Estimates for ideal, clean interfaces

Task: estimate the ML-r2SCAN+rVV10 result for tetragonal PbTiO3(210) covered by SiC(100) (F-43m).
Answer: work of separation 3.78 J/m²

Q: What does ML-r2SCAN+rVV10 give for AlN(0001)A covered by ilmenite-type CaSnO3(01-12)?
A: The work of separation is 2.4 J/m².

Task: estimate the ML-r2SCAN+rVV10 result for BaO2H2(001) covered by Nd2O3(0001).
Answer: work of separation 1.02 J/m²

Task: estimate the ML-r2SCAN+rVV10 result for I4/mcm TiSb2(110) on Fm-3m CaSe(100) (remark: this method failed a lab check: work of separation).
Answer: work of separation 0.45 J/m²

Q: What does ML-r2SCAN+rVV10 give for I4mm Pb2ZrTiO6(110) [perovskite (100)] on I-42m Cu2CdGeSe4(001)?
A: The work of separation is 0.82 J/m².

Q: What does ML-r2SCAN+rVV10 give for Rh(100) covered by Ti3Al(20-21)?
A: The work of separation is 6.26 J/m².

Q: What does ML-r2SCAN+rVV10 give for P63/mmc ZrNi3(0001) on Im-3m Fe(100)?
A: The work of separation is 3.85 J/m².

Task: estimate the ML-r2SCAN+rVV10 result for Au(111) covered by Be(0001).
Answer: work of separation 2.64 J/m²

Task: estimate the ML-r2SCAN+rVV10 result for MnTe(10-10) covered by Mo(100) (remark: this method failed a lab check: work of separation).
Answer: work of separation 2.09 J/m²

Task: estimate the ML-r2SCAN+rVV10 result for P213 CoSi(111) on I4/mmm WSi2(001).
Answer: work of separation 4.44 J/m²

Task: estimate the ML-r2SCAN+rVV10 result for ScPdSb(110) covered by Rh2P(110) (remark: this method failed a lab check: work of separation).
Answer: work of separation 2.46 J/m²

Task: estimate the ML-r2SCAN+rVV10 result for Pm-3m TiIr3(100) on Imm2 Cu2GeTe3(010).
Answer: work of separation 2.78 J/m²

Task: estimate the ML-r2SCAN+rVV10 result for YOF(0001) covered by Pd5B2(100) (remark: this method failed a lab check: work of separation).
Answer: work of separation 0.56 J/m²

Task: estimate the ML-r2SCAN+rVV10 result for Pnma Sr2Si(100) on I4/mmm SrO2(001).
Answer: work of separation 0.81 J/m²

Q: What does ML-r2SCAN+rVV10 give for SrZn2P2(0001) covered by AgCuS(001)?
A: The work of separation is 1.21 J/m².

Q: What does ML-r2SCAN+rVV10 give for BiSe2(100) covered by ScSb(100) (remark: this method failed a lab check: work of separation)?
A: The work of separation is 0.9 J/m².